These calculated values have been blurred a little, so none is exact

1. aluminium nitride (AlN), pair made of a nitrogen interstitial and a substitutional zirconium impurity at the aluminum site (N_i–Zr_Al): approximate HSE06 (0/2-) level relative to the valence band maximum 4.72 eV
2. germanium (Ge), Na_i diffusion, +1 charge state: approximate r2SCAN energy barrier for three-dimensional migration 1.11 eV
3. rhombohedral lanthanum aluminium oxide (space group R-3c), pair made of a lanthanum vacancy and a substitutional strontium impurity at the lanthanum site (VLa–SrLa): approximate HSE06 (remark: Sr_La–v_La(+1) has rearranged away from the named sites; the host may rearrange around Sr_La–v_La(+1); a lower state of Sr_La–v_La(+1) may be missing; Sr_La–v_La(0) has rearranged away from the named sites; the host may rearrange around Sr_La–v_La(0)) (+/0) level relative to the valence band maximum 0.46 eV
4. θ-aluminum(III) oxide (space group C2/m), pair made of a substitutional gallium impurity at the aluminum site and a substitutional fluorine impurity at the oxygen site (GaAl–FO): approximate HSE06 E_b for neutral pair from neutral constituents (isolated defects minus complex) 0.85 eV
5. cubic scandium sesquioxide, pair made of a substitutional nitrogen impurity at the oxygen site and a substitutional aluminum impurity at the scandium site (NO–AlSc): approximate HSE06 (2+/0) level's depth below the conduction band minimum 3.74 eV
6. quartz (silicon(IV) oxide) (space group P3221), pair made of the copper interstitial and a substitutional gallium impurity at the silicon site (Cu_i–Ga_Si): approximate HSE06 E_b for Fermi level at the valence band maximum (isolated defects minus complex) 1.37 eV
7. m-hafnium(IV) oxide, pair made of a substitutional niobium impurity at the hafnium site and a substitutional nitrogen impurity at the oxygen site (NbHf–NO): approximate HSE06 (remark: the host may rearrange around N_O–Nb_Hf(+4)) (5+/4+) level's depth below the conduction band minimum 4.47 eV
8. BN (space group P63/mmc), Cu migration by the interstitial mechanism, hexagonal, charge 0, unpaired electrons: 1: approximate r2SCAN energy barrier for migration within the (0 0 1) plane 0.63 eV
9. monoclinic ZrO2 (space group P21/c), Ti on Zr's site next to a vacancy of Zr: approximate HSE06 (remark: the host may rearrange around Ti_Zr–v_Zr(-2); Ti_Zr–v_Zr can rearrange into a lower defect) (2-/4-) level relative to the valence band maximum 1.44 eV
10. wurtzite GaN (space group P63mc), Mg on Ga's site next to interstitial H: approximate HSE06 E_b for (Mg_Ga-H_i) (q = 0) from Mg_Ga (q = -1) + H_i (q = +1) (isolated defects minus complex) 1.53 eV
11. bulk 2H-moly disulfide, Zn_i diffusion, +2 charge state: approximate r2SCAN energy barrier for migration within the (0 0 1) plane 0.58 eV
12. bixbyite diindium trioxide (space group Ia-3), pair made of a substitutional zinc impurity at the indium site and a substitutional magnesium impurity at the indium site (ZnIn–MgIn): approximate HSE06 E_b for Fermi level in the middle of the gap (isolated defects minus complex) 0.4 eV
13. α-quartz GeO2 (space group P3121), Al on Ge's site next to Si on Ge's site: approximate HSE06 (0/-) level relative to the valence band maximum 1 eV
14. hexagonal La2O3 (space group P-3m1), Ge on La's site next to Ge on La's site: approximate HSE06 (0/2-) level relative to the valence band maximum 3.33 eV
15. β-Ga2O3 (space group C2/m), In on Ga's site next to interstitial O: approximate HSE06 E_b for (In_Ga-O_i) (q = +1) from In_Ga (q = 0) + O_i (q = +1) (isolated defects minus complex) 0.29 eV
16. zinc-blende ZnS, pair made of the hydrogen interstitial and a substitutional chlorine impurity at the sulfur site (H_i–Cl_S): approximate HSE06 (remark: Cl_S–H_i(+2) is lower with its parts further apart) (2+/0) level relative to the valence band maximum 1.03 eV
17. elemental silicon (Si), pair made of selenium at a substitutional site and platinum at a substitutional site (SeSi–PtSi): approximate HSE06 (+/0) level's depth below the conduction band minimum 0.59 eV
18. GaP (space group F-43m), Zr migration by the interstitial mechanism, zinc-blende, charge +1, unpaired electrons: 3: approximate r2SCAN (remark: If the spin changes on the way, to 1 unpaired electrons, the barrier in r2SCAN could be as low as 1.49 eV; If the spin changes on the way, to 1 unpaired electrons, the barrier in HSE06 could be as low as 1.59 eV) energy barrier for three-dimensional migration 2.25 eV
19. anatase TiO2 (space group I41/amd), vacancy of Ti next to interstitial H: approximate HSE06 (remark: the host may rearrange around v_Ti–H_i(+1); the host may rearrange around v_Ti(0)) E_b for Fermi level at the host's own trapped hole's level (isolated defects minus complex) 1.1 eV
20. zinc-blende GeSi (space group F-43m), pair made of the oxygen interstitial and a substitutional antimony impurity at the silicon site (O_i–Sb_Si), ordered alloy structure: approximate HSE06 (+/-) level relative to the valence band maximum 1.3 eV
21. hafnium zirconate (HfZrO4) (space group Pc), pair made of a substitutional nitrogen impurity at the oxygen site and a substitutional magnesium impurity at the hafnium site (NO–MgHf), ordered alloy structure: approximate HSE06 E_b for (Mg_Hf-N_O) (q = -1) from Mg_Hf (q = -2) + N_O (q = +1) (isolated defects minus complex) 0.86 eV
22. cadmium(II) telluride (CdTe), pair made of a cadmium vacancy and a substitutional sodium impurity at the cadmium site (VCd–NaCd): approximate HSE06 E_b for Fermi level at the conduction band minimum (isolated defects minus complex) -0.89 eV
23. 4H-carborundum (space group P63mc), pair made of the hydrogen interstitial and a carbon vacancy (H_i–V_C): approximate HSE06 E_b for (V_C-H_i) (q = -1) from V_C (q = 0) + H_i (q = -1) (isolated defects minus complex) 1.77 eV
24. ZnTe (space group F-43m), P on Te's site next to P on Te's site: approximate HSE06 (0/2-) level's depth below the conduction band minimum 1.57 eV